{"compound": "Zn(NH3)2CO3", "space_group": "#14", "method": "ML-r2SCAN+U+rVV10", "formation enthalpy [eV per atom]": -0.87}
{"compound": "Y2Mn5O10", "space_group": "#2", "method": "ML-r2SCAN+U", "formation enthalpy [eV per atom]": -2.59}
{"compound": "ScMg2Zn2", "space_group": "I4/mmm", "method": "ML-r2SCAN meta-GGA", "formation enthalpy [eV per atom]": -0.17}
{"compound": "Ge3S5Cl2", "space_group": "#2", "method": "ML-r2SCAN+rVV10", "formation enthalpy [eV per atom]": -0.58}
{"compound": "Sr2Cr2As4O15", "space_group": "#63", "method": "ML-r2SCAN+U", "formation enthalpy [eV per atom]": -2.09}
{"compound": "Sr2SnBiN", "space_group": "#11", "method": "ML-r2SCAN+rVV10", "formation enthalpy [eV per atom]": -0.81}
{"compound": "BaNd4Ga6", "space_group": "P-6m2", "method": "ML-r2SCAN meta-GGA", "formation enthalpy [eV per atom]": -0.64}
{"compound": "La2Fe3In5", "space_group": "#12", "method": "ML-r2SCAN meta-GGA", "formation enthalpy [eV per atom]": -0.23}